Formula, Space group, Functional, G [GPa]
TeS2, "C2, #5", ML-r2SCAN+D4, 9.6
GeTc2O6, "C2/m, #12", ML-r2SCAN+rVV10, 127
KGaGeSe4, Pnnm, ML-r2SCAN+rVV10, 11.1
Sn3IrCa3, "C2/m, #12", ML-r²SCAN, 28.6
YHO, "P-3m1, #164", ML-r²SCAN, 71
Al3RbP6O20, "C2221, #20", ML-r²SCAN, 45.0
Hf2Zr3Cu6LiO12, "P-31m, #162", ML-r²SCAN, 34.8
Sc2HPO, P3m1, ML-r2SCAN+D4, 82
Pt6Ag4In9Y6, "P63/mmc, #194", ML-r²SCAN, 40.4
Cd3SeO2, "Fdd2, #43", ML-r2SCAN+rVV10, 13.5
SrGaO, P21/m, ML-r²SCAN, 30.9
ZrTa2N2, "R-3m, #166", ML-LDA, 137
Lu4F5, "Pmmm, #47", ML-r2SCAN+rVV10, 32.2
NiCu2Si, "P3m1, #156", ML-r²SCAN, 54
Rh9Ir3Ra32O4, "C2/m, #12", ML-r2SCAN+rVV10, 7.5
Cu7FeSc6, "Immm, #71", ML-r²SCAN, 38.4
MoPtZnO6, "P42nm, #102", ML-r²SCAN, 73
InZn2Nb, "P4/mmm, #123", ML-r²SCAN, 78
SnTi4O10, "P42/mnm, #136", ML-r2SCAN+rVV10, 111
SrAs2O4, "P42/mbc, #135", ML-r2SCAN+U+rVV10, 18.9
KRb2HTe, "P4/mmm, #123", ML-r²SCAN, 10.6
AuK3Te, "Cmcm, #63", ML-r²SCAN, 7.2
Cu2PdTi, "Pmmn, #59", ML-r²SCAN, 55
Os2YSi2, "I4/mmm, #139", ML-r²SCAN, 93
Fe3Al3Si2O12, "C2, #5", ML-r2SCAN+U, 98
Ta4As3, "I-43d, #220", ML-r²SCAN, 74
Ru5InV2Ti2, "P-3m1, #164", ML-r²SCAN, 115
Y5SnSe5, C2/m, ML-r2SCAN+rVV10, 40.0
Al6Mg7, "Pnma, #62", ML-r²SCAN, 26.1
GaAl3N4, "C2, #5", ML-r²SCAN, 127
Sr3GeO5, "P4/mmm, #123", ML-r²SCAN, 51
Zn4Mg8La, "I4/mmm, #139", ML-r²SCAN, 37.3